Calculated results with some random noise added

[approximate HSE06] 2H-WSe2 (P63/mmc), Re_W-H_i complex (remark: the donor level of Re_W is probably too deep): charge-conserving binding energy for Re_W(+1) + H_i(+1) → Re_W–H_i(+2) = -0.1 eV
[approximate HSE06] 4H-SiC, As on the Si sublattice next to a single O atom replacing C: binding energy at E_F = mid-gap = 0.83 eV
[approximate HSE06] m-HfO2, single Sn atom replacing Hf and one In atom in place of a host Hf atom on neighbouring sites: binding energy (positive if they attract) (In_Hf(0) + Sn_Hf(0) → In_Hf–Sn_Hf(0)) = 0.05 eV
[approximate HSE06] Cu2O (Pn-3m), complex of N in place of one O atom and the Cu vacancy (remark: the host may rearrange around v_Cu(0)): binding energy (positive if they attract) (N_O(0) + v_Cu(0) → N_O–v_Cu(0)) = -0.26 eV
[approximate HSE06] α-quartz SiO2, nearest-neighbor pair of an extra, interstitial Cu atom and Sn substituting for Si: binding energy (positive if they attract) (Sn_Si(0) + Cu_i(+2) → Sn_Si–Cu_i(+2)) = 0.62 eV
[approximate HSE06] C (Fd-3m), Sn substituting for C beside Al in place of one C atom: binding energy of the -1 complex = -1.58 eV
[approximate HSE06] α-Al2O3, Si_Al-Ti_Al pair: pair binding energy (Si_Al(+1) + Ti_Al(-1) → Si_Al–Ti_Al(0)) = 0.29 eV
[approximate HSE06] monoclinic ZrO2, La atom occupying a Zr site next to an Y_Zr substitution: binding energy (positive if they attract) (La_Zr(0) + Y_Zr(0) → La_Zr–Y_Zr(0)) = 0.65 eV
[approximate HSE06] wurtzite AlN, Hf on Al's site next to Sc on Al's site: binding energy (positive if they attract) (Hf_Al(0) + Sc_Al(0) → Hf_Al–Sc_Al(0)) = 0.64 eV
[approximate HSE06] In0.5Ga0.5As, with In and Ga in alternate (001) planes (the real alloy is mostly random), V_As-V_In complex (remark: v_In can rearrange into a lower defect): neutral-state association energy = 2.37 eV
[approximate HSE06] silicon, C_Si-Zn_Si pair: energy lowering upon pairing, C_Si(0) + Zn_Si(-1) → C_Si–Zn_Si(-1) = 0.5 eV
[approximate HSE06] zinc-blende ZnSe, nearest-neighbour configuration of the Se monovacancy and substitutional Al on the Zn site: pair binding energy at total charge +3 = -1.6 eV
[approximate HSE06] bixbyite In2O3, single W atom replacing In paired with the Zr_In substitutional defect at nearest-neighbour distance: binding energy for W_In(+3) + Zr_In(+1) → W_In–Zr_In(+4) = -0.73 eV
[approximate HSE06] sinoite (Si2N2O), F_O substitutional defect in the first coordination shell of the N_O substitutional defect (remark: F_O–N_O(-2) has rearranged away from the named sites): Fermi-level-dependent binding energy at the conduction band's bottom = -0.44 eV
[approximate HSE06] β-Si3N4, O_N substitution beside Al substituting for Si: defect-pair binding energy for Al_Si(-1) + O_N(+1) → Al_Si–O_N(0) = 1.78 eV
[approximate HSE06] wurtzite GaN, Ge occupying one Ga site immediately neighbouring one B atom in place of a host Ga atom: neutral-state association energy = -0.06 eV
[approximate HSE06] tetragonal SrTiO3 (I4/mcm), one Al atom in place of a host Ti atom as a nearest neighbour of a vacancy left by a missing Sr atom (remark: sensitive to the host's soft mode; the perfect host can distort, which the reference lacks; the host may rearrange around Al_Ti–v_Sr(0); the host may rearrange around v_Sr(0)): binding energy with pair and constituents neutral = 0.53 eV
[approximate HSE06] rutile SnO2 (P42/mnm), complex of aluminum at a tin site and zinc at a tin site (remark: the host may rearrange around Al_Sn–Zn_Sn(0); the host may rearrange around Zn_Sn(+2)): binding energy (Fermi level at the valence band's top) = 0.82 eV
[approximate HSE06] zincite (ZnO), silver atom occupying a zinc site next to interstitial lithium: binding energy, neutral complex from neutral partners = 1.91 eV
[approximate HSE06] zinc-blende ZnTe, Al_Zn-N_Te complex: neutral-state association energy = 3.22 eV
[approximate HSE06] InGaZnO4 (P2/m), complex of the Mg_Zn substitutional defect and one F atom in an interstitial position at nearest-neighbour separation, an ordered alloy (remark: Mg_Zn–F_i can rearrange into a lower defect; F_i can rearrange into a lower defect): pair binding energy for a Fermi level at the conduction band's bottom = 0.29 eV
[approximate HSE06] cubic Y2O3, nearest-neighbor pair of substitutional Si on the Y sublattice and Al replacing an Y atom: neutral binding energy = 0.63 eV
[approximate HSE06] diamond-cubic Ge (Fd-3m), substitutional As on the Ge site in the first coordination shell of As occupying one Ge site: binding energy of the neutral pair = -0.05 eV
[approximate HSE06] SiGe, ordered as zinc blende (the real alloy is random), 1NN complex of As on the Si sublattice with a vacant Ge site (remark: As_Si–v_Ge(0) can rearrange into a lower defect; v_Ge(-1) can rearrange into a lower defect): fixed-charge binding energy (q = 0) = 1.21 eV
[approximate HSE06] zinc-blende BAs, Si substituting for B next to an extra, interstitial H atom: charge-conserving binding energy for Si_B(+1) + H_i(-1) → Si_B–H_i(0) = 1.48 eV
[approximate HSE06] β-Ga2O3, Si_Ga-H_i complex: binding energy, neutral complex from neutral partners = 0 eV
[approximate HSE06] zircon-type HfSiO4, Hf monovacancy as a nearest neighbour of the Si-on-Hf substitution: binding energy (positive if they attract) (Si_Hf(0) + v_Hf(0) → Si_Hf–v_Hf(0)) = 1.53 eV
[approximate HSE06] alpha-quartz GeO2 (P3121), Y occupying one Ge site in the first coordination shell of Al occupying one Ge site (remark: Al_Ge–Y_Ge can rearrange into a lower defect; the host may rearrange around Al_Ge–Y_Ge(+2); Y_Ge can rearrange into a lower defect; the host may rearrange around Y_Ge(+2); a lower state of Y_Ge(+2) may be missing): fixed-charge binding energy (q = +2) = 0.3 eV
[approximate HSE06] cubic BN, Si atom occupying a B site beside a Si_B substitution: binding energy for all-neutral constituents = 2.35 eV
[approximate HSE06] ZrSiO4 (I41/amd), La_Zr substitutional defect adjacent to a single N atom replacing O: stabilization energy of the pair in La_Zr(-1) + N_O(-1) → La_Zr–N_O(-2) = -0.66 eV
[approximate HSE06] 2H-MoS2, P_S substitution next to Se replacing a S atom (remark: P_S–Se_S(-1) has its parts in two layers): E_B (neutral) = 0.07 eV
[approximate HSE06] B1 MgO, Ga in place of one Mg atom next to a Ga atom occupying a Mg site: binding energy associated with Ga_Mg(-1) + Ga_Mg(-1) → Ga_Mg–Ga_Mg(-2) = 0.38 eV